Estimates for ideal, clean interfaces

According to ML-estimated r2SCAN+rVV10, Bi4Se3(0001) [R-3m] on a ZrSi(001) [Cmcm] substrate has a separation work of 1.4 J m⁻².
At the ML-estimated r2SCAN+rVV10 level, Fd-3m LiZn(111) on I-42d CuBSe2(110) (remark: this method failed a lab check: work of separation) shows a separation work of 0.8 J m⁻².
At the ML-estimated r2SCAN+rVV10 level, HoHg(110) [Pm-3m] on a TbZn(110) [Pm-3m] substrate shows a separation work of 2.4 J m⁻².
At the ML-estimated r2SCAN+rVV10 level, Co2MnSi(111) [Fm-3m] on a Co2AlSi2(0001) [P-3m1] substrate shows a separation work of 5.5 J m⁻².
At the ML-estimated r2SCAN+rVV10 level, R-3m CaCN2(11-20) on F-43m ThNiSn(110) shows a separation work of 1.4 J m⁻².
According to ML-estimated r2SCAN+rVV10, ScPd3(100) [Pm-3m] on a Th(100) [Fm-3m] substrate has a separation work of 3.6 J m⁻².
According to ML-estimated r2SCAN+rVV10, CaAg(010) [Cmcm] on a LaMg(100) [Pm-3m] substrate has a separation work of 1.1 J m⁻².
According to ML-estimated r2SCAN+rVV10, Mo2N(001) [I41/amd] on a Fe3Si(110) [Fm-3m] substrate has a separation work of 3.7 J m⁻².
According to ML-estimated r2SCAN+rVV10, YGe(111) [Cmcm] on an AlN(11-20) [P63mc] substrate (remark: this method failed a lab check: work of separation) has a separation work of 1.5 J m⁻².
At the ML-estimated r2SCAN+rVV10 level, the Zr(0001)/TaB(101) interface (remark: this method has passed no lab check, and failed one on pairs that react) shows an ideal work of separation (W_sep) of 4.3 J m⁻².
At the ML-estimated r2SCAN+rVV10 level, TaN(11-20) [P-62m] on a KCl(100) [Fm-3m] substrate (remark: this method failed a lab check: work of separation) shows a separation work of 0.3 J m⁻².
At the ML-estimated r2SCAN+rVV10 level, I4/mcm Ir3Si(001) on Pm-3m TlCl(100) (remark: this method failed a lab check: work of separation) shows a separation work of 0.9 J m⁻².
According to ML-estimated r2SCAN+rVV10, I4/mmm NbPd3(001) on I41md TaP(001) has a separation work of 4.9 J m⁻².
According to ML-estimated r2SCAN+rVV10, Pm-3m BaMoO3(100) on Amm2 BaTiO3(100) (remark: this method failed a lab check: work of separation) has a separation work of 2.9 J m⁻².
According to ML-estimated r2SCAN+rVV10, ThRh3(111) [Pm-3m] on a MnPS3(001) [C2/m] substrate (remark: this method failed a lab check: work of separation) has a separation work of 1.8 J m⁻².
At the ML-estimated r2SCAN+rVV10 level, I4/mmm HfH2(112) on I41/amd LuVO4(110) (remark: this method failed a lab check: work of separation) shows a separation work of 2 J m⁻².